In place of calculations or measurements, all entries below give a machine-learned model's estimate of what the named method would yield. Some random noise has been added.

The surrogate DFT-HSE06 prediction for the binding energy for neutral defects (energy cost of separating the pair) of the V(O)-As(O) complex in anatase (TiO₂) is 1.9 eV.
The complex binding energy (neutral pair from neutral constituents, positive = bound) that surrogate DFT-HSE06 assigns to phosphorus substituting for nitrogen neighboring an interstitial chromium atom in zinc-blende BN is 1.7 eV.
Property: binding energy (positive if they attract) (between neutral defects); system: a B atom occupying a W lattice site paired with a Sb atom occupying a S lattice site in tungstenite (tungsten disulfide) (P6_3/mmc, no. 194); surrogate DFT-HSE06 value: 1.2 eV.
The surrogate DFT-HSE06 value of the binding energy of the complex (neutral pair from neutral constituents, positive means attraction) for substitutional fluorine on the oxygen site neighboring substitutional lanthanum on the copper site in cuprite (Cu₂O) is about 2.31 eV.
Checked the surrogate DFT-r2SCAN bulk-to-interface segregation energy for Sb on the Si sublattice at the Si(111) face beneath a layer of Ti$_3$Rh$_5$ (remark: an idealized interface) and got -1.28 eV.
The binding energy (positive if they attract) (between neutral defects) that surrogate DFT-HSE06 assigns to the Mn–La complex (Mnᵢ–La(Ge)) in zinc-blende SiGe (compositionally ordered alloy) is 2.4 eV.
The value we adopt for the surrogate DFT-HSE06 trapping energy (energy released when the neutral cluster binds one more neutral interstitial) of the defect in diamond-cubic Ge (Fd-3m) made by adding a single Ni interstitial to a vacancy whose nearest neighbours include two N is 2.2 eV.
Property: bulk-to-interface transfer energy (dopant energy at the best interface site minus that in the semiconductor); system: the As-on-Si substitution located at the SiGe(110)/Ti$_2$Pd$_3$ (relaxed from COD 1522188) boundary (remark: an idealized interface); surrogate DFT-r2SCAN value: about -0.7 eV.
Surrogate DFT-r2SCAN | the C interstitial at the interface between Li and Ge(110) (remark: an idealized interface) | interfacial segregation energy (energy at the preferred interface site, taking the semiconductor interior as zero) | -2.40 eV
In the case of a substitutional Ge atom at the interface of Sn (white tin) on Si(110) (remark: an idealized interface), the interfacial segregation energy from surrogate DFT-r2SCAN is -0.19 eV.
The surrogate DFT-HSE06 functional places the binding energy of the complex for neutral defects (isolated defects minus complex) for the complex formed by substitutional oxygen on the nitrogen site and substitutional manganese on the silicon site in β-trisilicon tetranitride (P6_3/m, no. 176) at 5.18 eV.
Next is the (Ba_{Si} + Hf_{Si}) complex in zinc blende Si0.5Ge0.5 (modeled as an ordered alloy), where surrogate DFT-HSE06 puts the binding energy (positive if they attract) (between neutral defects) at 1.2 eV.
The best-site segregation energy (interface minus semiconductor interior) obtained with surrogate DFT-r2SCAN for one Ga atom in place of a host Si atom at the CaGe (CrB type)/Si(001) interface (remark: an idealized interface) is -0.40 eV.
Modelling the Cu(111)-on-LiNbO$_3$(11$\bar{2}$0) (lithium niobate structure) interface carrying an amount of O equivalent to 0.20 ML (remark: this method failed a lab check: a work of adhesion's change between two substrates) with surrogate r²SCAN+rVV10, one finds that the interfacial work of separation is 1.3 J m⁻².
Estimated relaxed separation energy per unit area for Mo(110) on NbC(001) (rock salt structure) with B impurities at 6.0e14 cm⁻² between them (remark: not checked against measurements) (surrogate DFT-r2SCAN): about 3.0 J m⁻².
